| crystal | symmetry | theory | refractive index at 589 nm (across c) |
|---|---|---|---|
| GdLaTa2O8 | I4/mmm, no. 139 | ML-r2SCAN shifted to the HSE06 gap | 2.1 |
| RbTl2PuCl6 | R3, no. 146 | ML-r2SCAN+rVV10 shifted to the HSE06 gap | 1.7 |
| Cs2TlCaBr5 | P4/mmm, no. 123 | ML-r2SCAN+rVV10 shifted to the HSE06 gap | 1.8 |
| Si2AlP | I-42d, no. 122 | ML-r2SCAN shifted to the HSE06 gap | 3.4 |
| SrMgAg2P2 | P-3m1, no. 164 | ML-r2SCAN shifted to the HSE06 gap | 4.0 |
| Y3BeSiSe7 | P63, no. 173 | ML-r2SCAN shifted to the HSE06 gap | 3.0 |
| MgTi16Hg7Pb8O48 | R3, no. 146 | ML-r2SCAN shifted to the HSE06 gap | 2.5 |
| Ba2CaSb2 | P-3m1, no. 164 | ML-r2SCAN+rVV10 shifted to the HSE06 gap | 3.6 |
| NaYSnBr6 | P312, no. 149 | ML-r2SCAN+rVV10 shifted to the HSE06 gap | 2.1 |
| C16H40Br6Mn4O5 | I-4, no. 82 | ML-r2SCAN+rVV10 shifted to the HSE06 gap | 1.7 |
| DyHBr2 | P63/mmc | ML-r2SCAN+rVV10 shifted to the HSE06 gap | 2.2 |
| YTaO4 (yttrium orthotantalate) | I41/a, no. 88 | ML-r2SCAN shifted to the HSE06 gap+SOC | 2.1 |
| Er3CuCrS7 | P63 | ML-r2SCAN shifted to the HSE06 gap | 3.1 |
| Rb4OCl2 | I4/mmm, no. 139 | ML-r2SCAN+rVV10 shifted to the HSE06 gap | 1.6 |
| NaPaN2 | R-3m | ML-r2SCAN shifted to the HSE06 gap+SOC | 2.7 |
| AcScSeO6 | P312, no. 149 | ML-r2SCAN shifted to the HSE06 gap | 1.9 |